Estimated by a model fitted to DFT

| Crystal | Functional | Remark | Work of separation [J/m^2] |
|---|---|---|---|
| PtSn(10-10) covered by Mg(10-10) | ML-predicted r2SCAN+rVV10 | - | 1.99 |
| Fm-3m ThSe(100) on Pnnm FeSe2(101) | ML-predicted r2SCAN+rVV10 | this method failed a lab check: work of separation | 1.92 |
| PrCd(111) covered by AuSn4(010) | ML-predicted r2SCAN+rVV10 | - | 2.17 |
| Pt(001) on S-ended Ti2SC(0001) (211 MAX structure) | ML-predicted r2SCAN+rVV10 | this method has passed no lab check, and failed one on pairs that react | 2.31 |